All results below come from a machine-learned surrogate that estimates what the named method would give; none is a calculation or measurement. Some random noise has been added.

Property: work of separation after relaxation; system: Ti(0001) on AlF3(10-10) (rhombohedral trifluoride structure) with S at an areal density of 2.5 nm^-2 trapped beneath the film (remark: this method failed a lab check: a work of adhesion's change between two substrates); ML-estimated r2SCAN+rVV10 value: about 1.27 J/m2.
ML-estimated r2SCAN+rVV10 | Ru(0001)/PdCoO2(01-12) (delafossite structure) with 2.9 atoms/nm² of C between film and substrate (remark: this method has passed no lab check, and failed one on pairs that react) | relaxed work of adhesion | 2.4 J/m²
Here the film-substrate work of separation (including relaxation, with the impurity remaining on the surface where it is more stable) for K(110) on GaN(10-10) (wurtzite structure) with an amount of Zr equivalent to 1.08 ML where the two meet (remark: this method failed its lab check) is given by ML-estimated r2SCAN+rVV10 as 0.75 J/m2.
For reference, the ML-estimated r2SCAN+rVV10 work of separation (relaxed, with the impurity staying on whichever surface gives the lower energy) for Al-ended Ti2AlN(0001) (211 MAX structure) covered first with O at an areal density of 2.6 nm^-2 and then with Ta(110) (remark: this method has passed no lab check, and failed one on pairs that react) is 3.15 J/m².
Next is Re(0001) bonded to anti-anatase-type Mo2N(001) with 6.7 atoms of N per square nanometre in between (remark: not checked against measurements), where ML-estimated r2SCAN puts the work of separation (relaxed, with the impurity staying on whichever surface gives the lower energy) at 2.7 J/m².
For the relaxed work of separation for Bi(0001) bonded to BaO-ended BaTiO3(001) (cubic perovskite structure) with P at 1.83 monolayer coverage in between (remark: not checked against measurements), the ML-estimated r2SCAN value is 0.2 J/m2.
Within the ML-estimated r2SCAN approximation, the work of separation (relaxed separated slabs minus the joined interface, per unit area, with the impurity on its preferred side) for an overlayer of Os(0001) on CaF2(111) (fluorite structure) with B at 7.9 atoms per nm² at the buried interface (remark: not checked against measurements) takes the value 0.4 J/m2.
For an interface holding Zr at 7.4 atoms per nm² between Pt(001) and rock salt-type MgO(110) (remark: not checked against measurements), the relaxed separation energy per unit area expected from ML-estimated r2SCAN is 2.1 J/m2.
ML-estimated r2SCAN+rVV10 | NiAl(110) on K-ended KMgF3(001) (cubic perovskite structure) with a sheet density of 5.3e14 O atoms per cm² between them (remark: this method failed a lab check: a work of adhesion's change between two substrates) | work of separation (relaxed separated slabs minus the joined interface, per unit area, with the impurity on its preferred side) | 0.7 J/m2
For Ti-ended 211 MAX-type Ti2AlN(0001) covered first with N at 5.0 atoms per nm² and then with Mg(0001) (remark: not checked against measurements), we find the ML-estimated r2SCAN relaxed work of adhesion to be 2.68 J/m2.
The ML-estimated r2SCAN+rVV10 result for the relaxed separation work (lower of the values for leaving the impurity on the film or on the substrate) of Pd(001) bonded to B-ended Mo2B(001) (CuAl2 structure) with S at 0.89 monolayer coverage in between (remark: this method has passed no lab check, and failed one on pairs that react) is 2.04 J/m².
For Sr-ended cubic perovskite-type SrVO3(001) coated with Au(111), with 0.25 ML of Zr at the boundary (remark: this method has passed no lab check, and failed one on pairs that react), the relaxed work of separation expected from ML-estimated r2SCAN+rVV10 is about 1.6 J/m².
